triclinic MoWBr2Cl2O2 (space group P1); ML-r2SCAN; vibrational free energy (298 K): -6 meV/atom
orthorhombic KMg2BiTe (space group Pnma); ML-r²SCAN+rVV10; vibrational free energy (298 K): -46 meV/atom
monoclinic Li2In2TeS3 (space group C2); ML-r2SCAN; vibrational free energy (298 K): -13 meV/atom
rhombohedral Lu2ZnGeO6 (space group R-3); ML-r2SCAN; vibrational free energy (298 K): 32 meV/atom
cubic HfAuGa (space group F-43m); ML-r2SCAN; vibrational free energy (298 K): -36 meV/atom
monoclinic Sr2BiCsO6 (space group P21/c); ML-r2SCAN; vibrational free energy (298 K): 5 meV/atom
rhombohedral Eu6TeO12 (space group R-3); ML-r2SCAN; vibrational free energy (298 K): 24 meV/atom
rhombohedral Ca2TeSe (space group R-3m); ML-r²SCAN+rVV10; vibrational free energy (298 K): -35 meV/atom
monoclinic NiAl(PS4)2 (space group P21/m); ML-r²SCAN+U; vibrational free energy (298 K): 11 meV/atom
monoclinic Sr4Cu3Ag2Ge4O16 (space group P21/m); ML-r2SCAN; vibrational free energy (298 K): 23 meV/atom
monoclinic Nb2W3 (space group C2/m); ML-r²SCAN+rVV10; vibrational free energy (298 K): -17 meV/atom
WNiB3 (space group Cmcm); ML-r2SCAN; vibrational free energy (298 K): 61 meV/atom